Estimates for ideal, clean interfaces

Q: What does ML-predicted r²SCAN+rVV10 give for a film of Cmcm NbB(001) on Fm$\bar{3}$m Mg$_2$Si(110) (remark: this method failed a lab check: work of separation)?
A: The work of separation is 2.82 J/m2.

Q: What does ML-predicted r²SCAN+rVV10 give for a film of Fm$\bar{3}$m ScSb(100) on F$\bar{4}$3m AlAs(110) (remark: this method failed a lab check: work of separation)?
A: The work of separation is 0.57 J/m2.

Task: estimate the ML-predicted r²SCAN+rVV10 result for a film of Fm$\bar{3}$m LaSe(100) on F$\bar{4}$3m AlP(100) (remark: this method failed a lab check: work of separation).
Answer: work of separation 1.43 J/m2

Q: What does ML-predicted r²SCAN+rVV10 give for a film of C2/m As$_2$Te$_3$(100) on Cmcm BaCu$_4$S$_3$(010)?
A: The work of separation is 0.63 J/m2.

Task: estimate the ML-predicted r²SCAN+rVV10 result for Imm2 Cu2SnTe3(010) on Ibam SiSe2(010) (remark: this method failed a lab check: work of separation).
Answer: work of separation 0.19 J/m2

Q: What does ML-predicted r²SCAN+rVV10 give for a film of P$\bar{4}$m2 AlInP$_2$(100) [zincblende (110)] on Fm$\bar{3}$m CaF$_2$(110)?
A: The work of separation is 1.25 J/m2.

Q: What does ML-predicted r²SCAN+rVV10 give for Nb(110) on NbC(110) (rock salt structure) (remark: this method has passed no lab check, and failed one on pairs that react)?
A: The work of separation is 5 J/m2.

Task: estimate the ML-predicted r²SCAN+rVV10 result for P63/mmc AuSn(0001) on P-3m1 CaCd2P2(0001) (remark: this method failed a lab check: work of separation).
Answer: work of separation 1.82 J/m2

Q: What does ML-predicted r²SCAN+rVV10 give for Rh(001) on TiC(110) (rock salt structure) (remark: this method has passed no lab check, and failed one on pairs that react)?
A: The work of separation is 5.37 J/m2.

Task: estimate the ML-predicted r²SCAN+rVV10 result for Ir(001) on an OsO$_2$(110) (rutile type) substrate (remark: this method has passed no lab check, and failed one on pairs that react).
Answer: work of separation 2.74 J/m2

Q: What does ML-predicted r²SCAN+rVV10 give for a film of Fm$\bar{3}$m RbBr(110) on R$\bar{3}$m NaHF$_2$(01$\bar{1}$2)?
A: The work of separation is 0.27 J/m2.

Q: What does ML-predicted r²SCAN+rVV10 give for LuMg(100) [Pm-3m] on an Ag2BaSnSe4(001) [I222] substrate (remark: this method failed a lab check: work of separation)?
A: The work of separation is 3.19 J/m2.